Estimates for ideal, clean interfaces

Calculations on P6₃/mmc MnSb (101̄0)/P6̄m2 NbN (101̄0) with ML-estimated r2SCAN+rVV10 yield an ideal work of separation of 1.48 J m-2.